# Predictions of a model fitted to DFT for known or invented materials (not simulated directly)

We ran ML-r²SCAN+rVV10 on Cs(100) deposited on CaZrO3(010) (remark: this method failed a lab check) and found that its interface separation energy is 0.5 J/m^2. We ran ML-r²SCAN+rVV10 on MoN(10-10) deposited on ZnO(10-10) (remark: this method failed a lab check) and found that its interface separation energy is 2.1 J/m^2. We ran ML-r²SCAN+rVV10 on Cmcm YGe(111) on I41/a NbO2(100) (remark: this method failed a lab check) and found that its interface separation energy is 1.4 J/m^2. We ran ML-r²SCAN+rVV10 on CdSiAs2(110) deposited on SrIn2O4(001) (remark: this method failed a lab check) and found that its interface separation energy is 1.1 J/m^2. We ran ML-r²SCAN+rVV10 on Cr2AlC(0001) deposited on ZnSnAs2(110) (remark: this method failed a lab check) and found that its interface separation energy is 3.0 J/m^2. When ZrRu(111) deposited on tetragonal BaTiO3(100) is calculated with ML-r²SCAN+rVV10 (remark: this method failed a lab check), the interface separation energy is 2.8 J/m^2. When I41/amd Mo2N(001) on Fm-3m PbTe(100) is calculated with ML-r²SCAN+rVV10 (remark: this method failed a lab check), the interface separation energy is 1.6 J/m^2. We ran ML-r²SCAN+rVV10 on RuAl(110) deposited on BiCuS2(001) (remark: this method failed a lab check) and found that its interface separation energy is 2.1 J/m^2. We ran ML-r²SCAN+rVV10 on TaMoN(001) deposited on TmMg(110) (remark: this method failed a lab check) and found that its interface separation energy is 2.3 J/m^2. When PdTe2(0001) deposited on KNdS2(10-14) is calculated with ML-r²SCAN+rVV10 (remark: this method failed a lab check), the interface separation energy is 0.4 J/m^2. We ran ML-r²SCAN+rVV10 on Cu2CdGeSe4(001) deposited on Ca3GeO(121) (remark: this method failed a lab check) and found that its interface separation energy is 1.5 J/m^2. We ran ML-r²SCAN+rVV10 on LaOF(100) deposited on GaSb(110) (remark: this method failed a lab check) and found that its interface separation energy is 0.9 J/m^2. When NiAs(10-10) deposited on BaMg2As2(0001) is calculated with ML-r²SCAN+rVV10 (remark: this method failed a lab check), the interface separation energy is 0.9 J/m^2. When orthorhombic BaTiO3(100) deposited on Bi2Te3(0001) is calculated with ML-r²SCAN+rVV10 (remark: this method failed a lab check), the interface separation energy is 0.4 J/m^2. When ThTe(110) deposited on BAs(110), fit 3 is calculated with ML-r²SCAN+rVV10 (remark: this method failed a lab check), the interface separation energy is 1.6 J/m^2. We ran ML-r²SCAN+rVV10 on MgGeAs2(100) deposited on InGaO3(10-12) (remark: this method failed a lab check) and found that its interface separation energy is 1.7 J/m^2. When YPd3(110) deposited on Nd2O2Te(101) is calculated with ML-r²SCAN+rVV10 (remark: this method failed a lab check), the interface separation energy is 1.7 J/m^2. When Th3N4(0001) deposited on HfSe3(001) is calculated with ML-r²SCAN+rVV10 (remark: this method failed a lab check), the interface separation energy is 0.5 J/m^2. We ran ML-r²SCAN+rVV10 on tetragonal MoO2(001) deposited on AgCu2PS4(010) (remark: this method failed a lab check) and found that its interface separation energy is 0.9 J/m^2. We ran ML-r²SCAN+rVV10 on TbAs(100) deposited on ZnSiO3(100) (remark: this method failed a lab check) and found that its interface separation energy is 1.4 J/m^2. When Ni2B(110) deposited on PtO2(110) is calculated with ML-r²SCAN+rVV10 (remark: this method failed a lab check), the interface separation energy is 3.4 J/m^2. When P21/c NdCuS2(001) on I-42d CuBS2(110) is calculated with ML-r²SCAN+rVV10 (remark: this method failed a lab check), the interface separation energy is 0.6 J/m^2. When HfB2(10-11) deposited on Y2SiO5(10-1) is calculated with ML-r²SCAN+rVV10 (remark: this method failed a lab check), the interface separation energy is 1.4 J/m^2. We ran ML-r²SCAN+rVV10 on CuS2(100) deposited on ScAs(100) (remark: this method failed a lab check) and found that its interface separation energy is 0.8 J/m^2. We ran ML-r²SCAN+rVV10 on RbLaSe2(10-14) deposited on KNdTe2(10-14) (remark: this method failed a lab check) and found that its interface separation energy is 0.7 J/m^2. When NbRu(101) deposited on LuMg(100) is calculated with ML-r²SCAN+rVV10 (remark: this method failed a lab check), the interface separation energy is 3.3 J/m^2. We ran ML-r²SCAN+rVV10 on ScB2(10-11) deposited on BaSnO3(100) (remark: this method failed a lab check) and found that its interface separation energy is 2.9 J/m^2. When ZrTe3(001) deposited on hexagonal MoTe2(0001) is calculated with ML-r²SCAN+rVV10 (remark: this method failed a lab check), the interface separation energy is 0.3 J/m^2. When ThN(100) deposited on SiO2(100) (P41212) is calculated with ML-r²SCAN+rVV10 (remark: this method failed a lab check), the interface separation energy is 3.0 J/m^2. We ran ML-r²SCAN+rVV10 on CaZrO3(010) deposited on CdCN2(01-12) (remark: this method failed a lab check) and found that its interface separation energy is 1.1 J/m^2. When Pnma TiSi(001) on P-62m Pt2Ge(10-11) is calculated with ML-r²SCAN+rVV10 (remark: this method failed a lab check), the interface separation energy is 3.4 J/m^2. When AgCoO2(10-12) deposited on rhombohedral LaAlO3(0001) is calculated with ML-r²SCAN+rVV10 (remark: this method failed a lab check), the interface separation energy is 1.7 J/m^2.